Approximate values: calculated results with some random noise added.

Within the approximate r2SCAN meta-GGA approximation, the lowest energy found at a separation of 5.68 Å relative to the nearest-neighbor pair (charge state +2) for a Si_Al-Si_Al pair in zinc-blende AlAs (F-43m) takes the value about 0.03 eV.
Approximate HSE06 hybrid DFT binding energy of the complex (isolated defects minus complex) for neutral pair from neutral constituents for Cd on Ga's site next to Li on Ga's site in wurtzite GaN (P63mc) (remark: the host may rearrange around Cd_Ga–Li_Ga(0)): 1.36 eV.
We consider a Se_As-S_As pair in cubic GaAs (remark: the host may rearrange around S_As–Se_As(0)), for which the approximate r2SCAN meta-GGA (2+/0) defect level above the top of the valence band is 1.29 eV.
What does approximate HSE06 hybrid DFT give for the binding energy of the complex (isolated defects minus complex) for neutral pair from neutral constituents of a N_i-S_N pair in w-AlN? about 3.7 eV.
As for a V_O-Ti_Hf pair in ferroelectric orthorhombic HfO2, the metastable donor ionization energy (+/0) with approximate HSE06 hybrid DFT comes out at 2.13 eV.
